Estimates, from a fitted model

Columns: ML-estimated modulus of compression [gigapascals]; ML-estimated formation enthalpy per atom [eV/at.]; ML-estimated Debye temperature [K]
Ti2O2AlAs: 149 -2.1 501
LaGa3Ru: 98 -0.63 287
TbZn9As7: 69 -0.41 278
Mn2O (P63/mmc, No. 194): 120 -1.2 449
HoSbO4: 167 -2.7 425
Al2Ti2O7: 155 -3.3 680
FeCoAuPt: 186 -0.08 248
tungsten difluoride dioxide: 34.9 -2.4 271